{"compound": "cubic C(110)/hexagonal WS2(0001) heterostructure, lattice match 2", "method": "ML-r²SCAN+rVV10 with HSE06 band edges", "valence offset (film less substrate) [eV]": -1.40}
{"compound": "GeTeW3O12", "space_group": "Pm, monoclinic", "method": "ML-r²SCAN+U", "hole mass [m_e]": 2.44}